formula, symmetry, method, CBM effective mass [m0]
Mn4V8Cd2N3O21, C2, ML-r2SCAN+U, 9.8
monoclinic Na2KSbI6, P2_1, ML-r2SCAN+rVV10, 1.18
monoclinic Pr3Si2S8Cl, C2/c, ML-r²SCAN, 1.57
triclinic Sr2Pa2O7, P-1, ML-r²SCAN, 15.5
orthorhombic Cd2NpN3, Cmc2_1, ML-r²SCAN, 2.18
monoclinic Ce2AlVO6, P2_1/c, ML-r2SCAN+U, 6.4
rhombohedral NaCrBS3, R3m, ML-r²SCAN, 1.09
tetragonal NaTlSnSe4, I-4, ML-r2SCAN+rVV10, 0.30
rhombohedral AgScTe2, R3m, ML-r2SCAN+rVV10, 0.69
Li2Al2SeS3, C2, ML-r2SCAN+rVV10, 0.44
monoclinic C6Li4Ag2AsNO6, P2_1, ML-r2SCAN+rVV10, 2.69
Li2RaMnV2O8, P-3m1, ML-r2SCAN+U, 4.8
rhombohedral Mg3CdF8, R-3m, ML-r2SCAN+rVV10, 0.60
orthorhombic ScInMoO6, Pbcn, ML-r²SCAN, 1.70
Tl2SnClF5, I4mm, ML-r2SCAN+rVV10, 0.62
hexagonal Rb3Cr2Br9, P6_3/mmc, ML-r2SCAN+U+rVV10, 3.0
monoclinic Hf2ThTi2W8O30, C2/m, ML-r2SCAN+U, 1.94
orthorhombic Na(OH)F, P2_12_12_1, ML-r²SCAN, 1.16
rhombohedral Ra2CuO2Cl, R-3m, ML-r2SCAN+rVV10, 0.76
orthorhombic GaGe2O3F5, Fmm2, ML-r²SCAN, 0.42
tetragonal Cs9K3Co3NiCl20, I4/mcm, ML-r2SCAN+U+rVV10, 24.8
rhombohedral MgSeO3, R3c, "ML-HSE06 with spin-orbit coupling where it matters, over all directions", 1.21
triclinic C6H3RbP2O6, P-1, ML-r2SCAN+rVV10, 6.9
Ca3La6PmSc7O24, I-4, ML-r²SCAN, 2.06